The ML-estimated volume per atom of Ca₂In₂Si₂Se₉ is on the order of 25.8 Å³.
The ML-estimated Vickers hardness of MgSnO₃ is on the order of 1809 HV.
The ML-estimated high-frequency dielectric constant of MgCr₄Cu₂S₉ is on the order of 9.
The ML-estimated band gap of Ge₀.₀₇TePb₀.₉₃ is on the order of 0.24 eV.
The ML-estimated band gap of Be3Al1.92Ga0.08Si6O18 is on the order of 8.65 eV.
The ML-estimated volume modulus of Zr₄GaN₃ is on the order of 186 gigapascals.
The ML-estimated refractive index n of CCoK3O7P is on the order of 1.6.
The ML-estimated enthalpy of formation of Rb₂KYCl₆ is on the order of -2.5 eV/at..
The ML-estimated C_13 of Y2Ni is on the order of 30.2 GPa.
The ML-estimated enthalpy of formation of HNb₄ [I4/m, tetragonal] is on the order of -0.05 eV/at..
The ML-estimated band gap of Zn₅V₂O₁₀ is on the order of 3.47 eV.
The ML-estimated band gap of K₀.₃₂Cs₀.₆₈Cl is on the order of 8.20 eV.
The ML-estimated volume per atom of Rb₂V₂H₂O₇ is on the order of 14.90 Å³.
The ML-estimated elastic constant c44 of ErAl9Co4N6 is on the order of 89 GPa.
The ML-estimated band gap of MgS₀.₂O₀.₈ is on the order of 5.81 eV.
The ML-estimated coefficient of thermal conductivity of HoCO₃ is on the order of 3.66 W/(m K).